Properties predicted by machine learning for materials that may not exist

ML-r2SCAN run on Na₇US₆ [R3, No. 146] finished: total (electronic + ionic) dielectric constant = 9.6
ML-r2SCAN run on LiErTe2 [R-3m] finished: optical permittivity ε_opt = 7.40
ML-r2SCAN run on InPdAs [I4₁md, No. 109], single As ↔ Pd site swap, charge: 0 finished: antisite pair formation energy (nearby sites) = 1.42 eV
ML-r2SCAN+rVV10 run on PtBa₃Sb [Cmcm, No. 63] finished: formation enthalpy = -0.94 eV per atom
ML-r2SCAN run on Ca₃Zr₄N₇ [R3, No. 146] finished: estimated VBM–CBM gap = 0.00 eV
ML-HSE06+SOC run on In₀.₃₁₂₅Al₀.₃₁₂₅Ga₀.₃₇₅N/AlGaN (37.5% Al) heterostructure on a (101̄0) ZnO substrate (remark: this method failed a lab check) finished: ΔEc (Al₀.₃₇₅Ga₀.₆₂₅N relative to In₀.₃₁₂₅Al₀.₃₁₂₅Ga₀.₃₇₅N) = 0.74 eV
an ML model of the study of adsorption in HSE06 (starting from r2SCAN+rVV10's structures) run on (0001) Ta₃InC₂S₂ surface [P6₃/mmc, No. 194] finished: hybrid-DFT (HSE06) adsorption energy for *S = 0.47 eV
ML-r2SCAN run on MgCa₂GaN₃ [P6₃mc, No. 186] finished: shear modulus = 64 GPa
ML-r2SCAN+rVV10 run on film of CuAu(101) on B-terminated aluminium diboride-structured TiB₂(0001) (remark: this method failed a lab check) finished: work of separation = 3.24 J m⁻²
ML-r2SCAN+rVV10 run on C₁₀H₈Cl₂MnP₂ [Pban, No. 50] finished: effective mass (holes) = 16.1 m_e
ML-r2SCAN with hybrid band edges run on amorphous Y0.8Al0.2O1.5 on 3C-SiC (remark: a learned potential made the glass; this method failed a lab check) finished: conduction band offset (CBO, barrier for electrons) = 2.85 eV
ML-r2SCAN+rVV10 run on CsBr₂Cl₅ [P1̄, No. 2] finished: bulk elastic modulus = 11.4 GPa
ML-r2SCAN run on Pt₃Re electrode on Al₂O₃, with 4.5 interfacial O atoms per nm² (remark: a learned potential made the glass) finished: unrelaxed W_sep = 1.96 J m⁻²
ML-r2SCAN run on Ta₁₈Zn₃Cu₂Au₁₀ [Pm3̄m, No. 221] finished: free-carrier plasma frequency = 3.29 eV
ML-r2SCAN+rVV10 with HSE06 band edges run on Cd₃Se₂S [P3m1, No. 156], Se_{Cd} center (remark: further charges may be stable) finished: (0/+) charge transition level above the VBM = 0.49 eV
ML-r2SCAN run on Be2Ge2SbAs3 [C2], (101) surface finished: γ_surf = 0.88 J m⁻²
ML-PBE0 run on ferroelectric orthorhombic HfO₂, Nb_{Hf} center (remark: further charges may be stable) finished: acceptor ionization energy (-/0) = 4.44 eV
ML-r2SCAN+rVV10 run on (101̄) K₃Bi₂ surface [C2/c, No. 15] finished: γ_surf = 0.30 J m⁻²
ML-r2SCAN run on CoMn4O8 [R-3m] finished: r2SCAN high-frequency relative permittivity = 6.25
ML-r2SCAN+rVV10 run on Ra2Y2Ti2PbO13 [Pmma], neutral O vacancy, O-rich finished: formation energy E_f = 0.04 eV
ML-r2SCAN+U run on Y16S15SbO48 [P-1], (112) surface finished: γ_surf = 0.66 J m⁻²
ML-r2SCAN+U run on PbBi3O(PO4)3 [P21] finished: electron effective mass m* = 1.77 m_e
ML-r2SCAN run on ScMgAlGe₂ [P3m1, No. 156] finished: formation enthalpy = -0.49 eV per atom
ML-r2SCAN run on (101̄1) Zr₃Zn₂InGa₄N surface [P3̄m1, No. 164] finished: WF = 4.05 eV
ML-r2SCAN+rVV10 with HSE06 band edges run on KErS₂(101̄4)/RuSb₂(110) (remark: 4f levels left out) finished: ΔEv (KErS₂ relative to RuSb₂) = -1.07 eV
ML-r2SCAN+rVV10 run on amorphous Nb75B25 oxide (remark: a learned potential made the glass) finished: elastic modulus (E) = 60 GPa
ML-r2SCAN run on YPt₅Si₂ [Immm, No. 71] finished: formation enthalpy = -0.97 eV per atom
ML-r2SCAN run on (021) EuPtIn₂ surface [Cmcm, No. 63] finished: γ_surf = 0.92 J m⁻²
ML-r2SCAN run on NaHf₄N₅ [I4/m, No. 87] finished: shear modulus = 174 GPa
ML-HSEsol run on BaPbSc₂Se₂S₄ [Pmn2₁, No. 31] finished: formation enthalpy = -1.64 eV per atom
ML-r2SCAN run on LaBiS3 [Pnma] finished: r2SCAN high-frequency relative permittivity = 9.2
ML-r2SCAN+rVV10 with HSE06 band edges run on Fd-3m Si(100) on R3m InGaZnO4(11-20) finished: ΔEv (Si relative to InGaZnO₄) = 2.62 eV